Properties predicted by machine learning for known or invented materials.

| formula | theory | remark | Young's modulus [GPa] |
|---|---|---|---|
| a-Al–Ba–Si–Sr–O (20.8 at.% Al, 15.3 at.% Ba, 4.7 at.% Si, 1.7 at.% Sr and 57.5 at.% O) | ML-r²SCAN+rVV10 | a learned potential made the glass | 64 |
| amorphous Si68Zr18Cu14 oxide | ML-r²SCAN+rVV10 | a learned potential made the glass | 68 |
| a-Ta–Nb–Zr–O (13.6 at.% Ta, 9.2 at.% Nb, 6.8 at.% Zr and 70.5 at.% O) | ML-r²SCAN+rVV10 | a learned potential made the glass | 89 |
| a-Mg–W–O (44.3 at.% Mg, 2.8 at.% W and 52.8 at.% O) | ML-r²SCAN+rVV10 | a learned potential made the glass | 122 |
| a-SiSe (atomic ratio Si:Se = 15:85) | ML-r²SCAN+rVV10 | a learned potential made the glass | 11 |
| amorphous Ni90H10 at 2.303 g/cm³ | ML-r²SCAN+rVV10 | a learned potential made the glass | 150 |
| amorphous Hf68Al25Ti7 oxide | ML-r²SCAN+rVV10 | a learned potential made the glass | 151 |
| non-crystalline B$_{21}$Co$_{40}$Fe$_{35}$Ta$_4$ | ML-r²SCAN | a learned potential made the glass; the modulus is about 15% above a fully relaxed glass's | 184 |